Surrogate-model predictions for known or invented materials (not simulated directly)

Calculations on the ZnMgS (Zn fraction 0.4375)/In0.3125Al0.6875As0.375P0.625 heterojunction, coherently strained to (110)-oriented GaAs with ML-HSE06 + spin-orbit coupling (remark: this method failed a lab check) yield a CBO (In0.3125Al0.6875As0.375P0.625 − Zn0.4375Mg0.5625S) of -0.1 eV.
With ML-PBEsol + spin-orbit coupling, we obtain for Sn2Zn2Sr2Ba [I4/mmm] a ρ(300 K) of 89 μΩ·cm.
Calculations on CrCa2SrF8 [Cmcm] with ML-DFT-HSE06 yield an estimated bandgap energy of 4.3 eV.
Calculations on Zr2Hf2CaN6 [P2/m] with ML-DD-r2SCANH with spin-orbit coupling yield an estimated bandgap energy of 1.7 eV.
With ML-DFT-r2SCAN, we obtain for Sc3BiS [C2/c] an ωp of 1.8 eV.
With ML-r2SCAN+rVV10 with HSE06 band edges, we obtain for 1L hafnium diselenide in contact with iridium (110) (remark: this method failed a lab check) a barrier height ΦBn of 0.4 eV.
Calculations on La3SiSb [P4/nmm] with ML-DFT-r2SCAN yield a formation energy per atom of -1.0 eV per atom.
With ML-DFT-r2SCAN, we obtain for Ga6Rh8Sr3 [Fmmm] a ρ(300 K) of 32 μΩ·cm.
With ML-DFT-r2SCAN, we obtain for a CdZr gate on a-HfSiO4 (remark: a learned potential made the glass) an unrelaxed interfacial separation energy per unit area of 0.9 J/m2.
With ML-r2SCAN+rVV10, we obtain for cobalt (0001) [P63/mmc]/barium stannate (110) [Pm-3m] (remark: this method failed a lab check) a work per unit area to separate the interface into two free surfaces of 1.9 J/m2.
With ML-r2SCAN+rVV10, we obtain for LaTlTe2 [R-3m] (at 300 K) a κL (isotopically pure) of 1.2 W m⁻¹ K⁻¹.
With ML-GW (G₀W₀@r2SCAN), we obtain for Ti(CO3)2 [P63/mmc] an estimated bandgap energy of 4.0 eV.
Calculations on La3H3N2 [P-31c] with ML-DFT-r2SCAN yield a static k value of 31.
Calculations on SrRbAsS4 [P21/m] with ML-DFT-HSE06 yield an estimated bandgap energy of 3.0 eV.
Calculations on the Si3PdO8(110) surface [I4/mmm] with ML-DFT-r2SCAN yield an ionization potential of 7.7 eV.
Calculations on hafnium diboride (0001) [P6/mmm]/germanium (111) [Fd-3m], coincidence cell 2 with ML-r2SCAN+rVV10 (remark: this method failed a lab check) yield a work per unit area to separate the interface into two free surfaces of 3.5 J/m2.